# A fitted model's guesses for materials that may not exist (not calculations)

[ML-HSE06 hybrid DFT] Zn₅Cd₆Se₉S₂ (space group Cc, monoclinic), Cd vacancy (remark: further charges may be stable): charge-state transition level (0/1−) referenced to the VBM = 0.68 eV
[ML-r2SCAN meta-GGA] Mg₂Au₃ (space group Fdd2, orthorhombic), (131) surface: surface energy = 0.93 J/m2
[ML-r2SCAN with HSE06 band edges] Zr2Pd on InAs(001) (remark: this method failed a lab check): n-type Schottky barrier height = -0.47 eV
[ML-r2SCAN with hybrid band edges] amorphous Nb0.7Hg0.3O2.05 on 4H-SiC (remark: a learned potential made the glass; this method failed a lab check): conduction band offset (barrier for electrons) = -0.25 eV
[ML-r2SCAN+U] MnCr₃As₆Te₂O₂₄ (space group P1, triclinic): effective mass of electrons = 13.5 m₀
[ML-r2SCAN meta-GGA] Tc impurity in W at T = 550 K: ΔG_seg at grain boundaries = -0.64 eV
[ML-r2SCAN meta-GGA] amorphous SiO₂/HfO₂ gate stack with 50% Gd–50% W oxide dipole layer (remark: a learned potential made the glass; this method failed a lab check; the HfO2 is largely crystalline): ΔVT = -0.251 V
[ML-r2SCAN+rVV10 with HSE06 band edges] iridium(111)/barium oxide (110): n-type Schottky barrier height = 1.34 eV